formula  space group  theory  remark  result
IrGa on top of boron arsenide (001)  -  ML-r2SCAN meta-GGA  -  interfacial energy σ 0.7 J/m2
BaMg₁₂U₃N₁₂O₅  #150  ML-r2SCAN meta-GGA  without LO-TO splitting  highest optical phonon frequency at Γ 779 cm⁻¹
Zr4Fe15Ag2O25  Fd-3m  ML-r2SCAN meta-GGA  -  ω_p 0.9 eV
CdIn2O4  R3m  ML-r2SCAN meta-GGA  -  ε(0) 12